# Machine-learning estimates for possibly hypothetical materials (not first-principles results)

| Crystal | Space group | Method | Formation energy [eV/atom] |
|---|---|---|---|
| Pt5Cu5Sc8Cs | Pmm2 | ML-DFT (r2SCAN) | -0.77 |
| Ga3Al28BO48 | P-1 | ML-DFT (r2SCAN) | -3.16 |
| GaPtZr2 | P4/mmm | ML-DFT (r2SCAN) | -0.78 |
| Mg2RuPtIn2 | P42/nnm | ML-DFT (r2SCAN) | -0.42 |
| Ru3SnV2NbMg | P-4m2 | ML-DFT (r2SCAN) | -0.29 |
| AgPbCl3 | Cmc21 | ML-HSE06+D3 | -1.02 |
| Bi2Ti6Sm9La9H12O2 | P-1 | ML-r2SCAN+rVV10 | -0.74 |
| Ru5Ta2B2P | P4/mbm | ML-DFT (r2SCAN) | -0.61 |
| AlScAg2O4 | P2/m | ML-DFT (r2SCAN) | -2.30 |
| MnPbNa4O6 | C2 | ML-r2SCAN+U | -1.74 |
| TcCaO3 | P222 | ML-DFT (r2SCAN) | -2.40 |
| Ce2Cl3H2 | P2_1/m | ML-r2SCAN+U | -1.87 |
| Al2SiS5 | P2/m | ML-r2SCAN+rVV10 | -1.01 |
| Y5Pb2Ge2 | Cmce | ML-DFT (r2SCAN) | -0.89 |
| ordered ZrIn0.8Ga0.2 | P4/mmm | ML-DFT (r2SCAN) | -0.45 |
| Al8Tc9Ge10 | Pmm2 | ML-DFT (r2SCAN) | -0.41 |